Machine-learning estimates, not calculations

{"formula": "zinc-blende SiC", "case": "nearest-neighbour pair of one Fe atom in an interstitial position and the N_C substitutional defect", "xc": "ML-HSE06", "binding energy of the +2 complex [eV]": -0.47}